Estimates, from a fitted model

Columns: ML-estimated linear thermal expansion coefficient [10⁻⁶/K]; ML-estimated atomic volume [Å³/atom]
Al4Fe12Sn3O30 | 7.9 10.39
Mo3CuY6SO21 | 7.2 13.02
Tl3TbI6 | 28 41.7
Gd7BIr6O24 | 6.1 12.13
Fe1.9Ni1.1O4 | 9 10.31
ScLiSe2 | 18 20.8
Sb4Se3 | 17 27.8
Ni0.26Cd0.74O | 13 11.95